# Output of a DFT surrogate for known or invented materials

With ML-r2SCAN + spin-orbit coupling, we obtain for orthorhombic Be27PoS26 in Cmc21, orthorhombic a hole-band spin splitting of 0.04 meV. With ML-r2SCAN meta-GGA, we obtain for tetragonal Sr2YPd4Cd3 in P-4m2, tetragonal a plasmonic FOM (−Re ε/Im ε) at 633 nm of 0.70.